Estimated by a model fitted to DFT

- wurtzite AlN, Sn atom occupying an Al site paired with an extra, interstitial H atom: ML-HSE06 charge-conserving binding energy for Sn_Al(+1) + H_i(-1) → Sn_Al–H_i(0) 1.08 eV
- α-quartz GeO2 (space group P3121), nearest-neighbor pair of Se substituting for O and P substituting for O: estimated HSE06 binding energy of the pair in charge state +2 1.27 eV
- 4H-SiC, Cl interstitial next to an extra, interstitial Cu atom: estimated HSE06 stabilization energy of the pair in Cl_i(-1) + Cu_i(-1) → Cl_i–Cu_i(-2) 0.31 eV
- diamond cubic Si (space group Fd-3m), single Ni atom replacing Si and substitutional Ag on the Si site side by side: ML-HSE06 binding energy (positive if they attract) (Ag_Si(0) + Ni_Si(-1) → Ag_Si–Ni_Si(-1)) 1.84 eV
- diamond-cubic germanium, vanadium in an interstitial position adjacent to lutetium on a lattice site: ML-predicted hybrid DFT (HSE06) E_b (positive if bound) for Lu(Ge)[-] + vanadium(i)[2+] -> (Lu(Ge)–vanadium(i))[+] 0.99 eV
- HfZrO4 (space group Pc), interstitial O immediately neighbouring the In_Hf substitutional defect, an ordered alloy: ML-HSE06 complex binding energy with E_F at mid-gap -0.02 eV
- cuprite Cu2O, first-neighbour pair formed by one Mn atom in place of a host Cu atom and one Fe atom in place of a host Cu atom: surrogate HSE06 binding energy for Fe_Cu(0) + Mn_Cu(0) → Fe_Cu–Mn_Cu(0) 0.31 eV
- wurtzite BeO, interstitial H next to an extra, interstitial Li atom: estimated HSE06 binding energy (positive if they attract) (H_i(-1) + Li_i(+1) → H_i–Li_i(0)) 1.38 eV
- rock-salt MgO, Sc_Mg substitutional defect and Ag substituting for Mg side by side: ML-estimated HSE06 complex binding energy for total charge +2 -0.28 eV
- crystalline InGaZnO4, with Ga and Zn ordered in rows, Mg on Ga's site next to S on O's site: surrogate HSE06 binding energy of the pair in charge state +3 2.09 eV
- zinc-blende InP (space group F-43m), nearest-neighbor pair of a vacant indium site and gallium replacing a phosphorus atom: ML-estimated HSE06 binding energy with pair and constituents neutral 2.6 eV
- β-Si3N4, Al on Si's site next to interstitial O: ML-HSE06 binding energy (positive if they attract) (Al_Si(0) + O_i(0) → Al_Si–O_i(0)) 0.73 eV
- sapphire (Al2O3), H interstitial paired with the Te-on-O substitution at nearest-neighbour distance: ML-HSE06 pair binding energy (Te_O(0) + H_i(+1) → Te_O–H_i(+1)) 0.72 eV
- wurtzite GaN, interstitial Cl next to interstitial Li: ML-estimated HSE06 stabilization energy of the pair in Cl_i(+1) + Li_i(+1) → Cl_i–Li_i(+2) -0.06 eV
- zinc-blende ZnS, F replacing a S atom paired with N in place of one S atom: ML-estimated HSE06 energy gain upon F_S(-1) + N_S(-1) → F_S–N_S(-2) -0.1 eV
- cubic In2O3, complex of one Na atom in place of a host In atom and the Si-on-In substitution at nearest-neighbour separation: ML-predicted HSE06 binding energy when E_F lies at the conduction band's bottom 1.17 eV